Surrogate-model predictions

| Compound | Symmetry | Case | Functional | Result |
|---|---|---|---|---|
| HfZrO4 | - | I in interstitial configuration [-1], ordered ferroelectric | ML-estimated r2SCAN | diffusion barrier 1.08 eV |
| θ-Al2O3 | - | O-site Se with an adjacent O vacancy in the -2 charge state | estimated HSE06 | diffusion barrier 4.71 eV |
| YOF | R-3m | +1 state of B_int, rhombohedral | ML-predicted r2SCAN | rate-limiting migration barrier 1.04 eV |
| ZnTe | - | -1 state of P in interstitial configuration, zinc-blende | ML-estimated r2SCAN | rate-limiting migration barrier 0.67 eV |
| BAs | - | +2 state of diffusing Hf interstitials, zinc-blende | surrogate r2SCAN | energy barrier for diffusion (excluding formation) 2.34 eV |
| TiC | Fm-3m | Zr migration by the vacancy mechanism, rock-salt, on Ti's site, paired with a vacancy of Ti | estimated r2SCAN | migration barrier 5.28 eV |
| ZrO2 | P42/nmc | diffusing Ta interstitials carrying total charge +5, tetragonal | ML-predicted r2SCAN | migration enthalpy 2.59 eV |
| TiO2 | I41/amd | migration of interstitial Ta, anatase, charge +5 | ML-estimated r2SCAN | hopping barrier for long-range diffusion 2.31 eV |
| orthorhombic YF3 | - | Cu on interstitial sites carrying total charge 0 | estimated HSE06 | migration energy 0.7 eV |
| wurtzite BeO | - | Pt(i) [0] | estimated HSE06 | long-range migration barrier 1.03 eV |
| HfSiO4 | - | mobile interstitial Ag in charge state -1, zircon-type | ML-r2SCAN | migration energy 0.24 eV |
| HfO2 | - | vacancy-mediated Re_Hf (V_Hf partner) in the -1 charge state, monoclinic | ML-r2SCAN | activation energy for migration 3.43 eV |
| C | - | Mn_C with a neighbouring V_C in the 0 charge state, diamond-cubic | estimated HSE06 | kinetic barrier to long-range diffusion 7.92 eV |
| SiC | F-43m | Hf_Si–V_Si pair with charge -2, 3C | surrogate r2SCAN | hopping barrier for long-range diffusion 3.97 eV |
| AlN | P63mc | Pt migration by the interstitial mechanism, wurtzite, charge +2 | ML-estimated r2SCAN | diffusion barrier 1.68 eV |
| Si | Fd-3m | Zr atom at an interstitial site in the +1 charge state, diamond-cubic | estimated r2SCAN | kinetic barrier to long-range diffusion 2.37 eV |
| bulk 2H-WS2 | - | +1 state of Sb_int | ML-estimated r2SCAN | energy barrier for diffusion (excluding formation) 1.06 eV |
| Si3N4 | P63/m | Zn_int in charge state 0, β-phase | ML-predicted r2SCAN | migration enthalpy 0.14 eV |
| MgO | - | Mg-site Ni with an adjacent Mg vacancy with charge 0, rock-salt | ML-predicted r2SCAN | kinetic barrier to long-range diffusion 2.57 eV |
| SnO2 | P42/mnm | mobile interstitial Re in the +5 charge state, rutile | ML-estimated HSE06 | migration barrier 1.67 eV |
| zinc-blende GaSb | - | interstitial P atom, q = +1 | ML-predicted r2SCAN | rate-limiting migration barrier 0.57 eV |
| bcc Ta | - | Fe substituting Ta and migrating via a Ta vacancy | surrogate r2SCAN | migration barrier 1.31 eV |
| zinc-blende ZnSe | - | Ge_int, q = 0 | ML-HSE06 | diffusion barrier 0.67 eV |